Lu2TiO5 [Cmc21] by ML-GW (G0W0@r2SCAN) => estimated band gap 5.61 eV
CdMgP₄Si₂ [No. 82] by ML-r²SCAN => orientation-averaged linear expansion coefficient α(300 K) 4.6 ×10⁻⁶ K⁻¹